| Compound | Symmetry | System | Theory | Remark | Result |
|---|---|---|---|---|---|
| YAcO3 | #185 | vacancy-mediated yttrium self-diffusion, ion charge: 3, path: the easiest | ML-HSE06 on a learned potential's paths | - | activation barrier for hopping 2.52 eV |
| Ti-terminated orthorhombic perovskite-structured CaTiO3(010)/Al(001) interface | - | - | ML-r²SCAN+rVV10 | this method failed a lab check | ideal work of separation 1.34 J/m2 |
| C8H9CuF8N4Sb | #129 | - | ML-r²SCAN+rVV10 | - | bulk modulus 27.0 GPa |
| Sr4RhGe | #15 | - | ML-r2SCAN | - | E_f -0.37 eV atom⁻¹ |
| BaNiN | P42/mmc | - | ML-r2SCAN | - | intrinsic resistivity at 300 K 9.6 μΩ cm |
| Hf2ScZn10N9 | P422 | - | ML-r2SCAN | - | E_f -0.57 eV atom⁻¹ |
| bilayer SrB2Se6 | - | - | ML-r²SCAN+rVV10 | this method failed a lab check | W_sep 0.353 J/m2 |
| TaAl3Zn7Au3 | #12 | Al–Zn antisite pair, charge: 0 | ML-r2SCAN | - | total energy change on exchanging the positions of two nearby atoms -0.03 eV |
| BaPdF4 | P3212 | S on F's site | ML-r²SCAN with HSE06 band edges | further charges may be stable | (+1/0) level relative to the valence band maximum 1.31 eV |
| Cu3TaSe2S2 | #216 | substitutional nitrogen on the selenium site | ML-r²SCAN+rVV10 with HSE06 band edges | further charges may be stable | acceptor ionization energy (0/-1) 0.71 eV |
| antifluorite-structured Na2O(111)/Ru(0001) interface | - | - | ML-r²SCAN+rVV10 with HSE06 band edges | - | electron barrier height 2.55 eV |
| aluminum | #225 | dilute-limit Ta incorporation | ML-r2SCAN | - | solution energy relative to the elemental solute -0.74 eV |